Crystal & Space group & Theory & Bulk modulus B [GPa] \\
\hline
Ti$_8$VGe$_3$O$_{19}$ & Pbcm, orthorhombic & ML-r2SCAN+U & 104 \\
ZrTa$_5$C$_2$ & R3m, rhombohedral & ML-PBEsol & 221 \\
Mg$_4$ZrN$_4$ & P2/c, monoclinic & ML-r²SCAN & 124 \\
RhPd$_2$Ag & Cm, monoclinic & ML-r²SCAN & 172 \\
Ca$_2$TlBiO$_6$ & P2$_1$/m, monoclinic & ML-r2SCAN+rVV10 & 130 \\
TePt$_2$GeP & I4mm, tetragonal & ML-r²SCAN & 114 \\
KCu3Te2 & C2/m & ML-r2SCAN+rVV10 & 37.9 \\
Cs$_3$K$_6$Ag$_9$As$_2$P$_4$ & R$\bar{3}$m, rhombohedral & ML-r2SCAN+rVV10 & 26.7 \\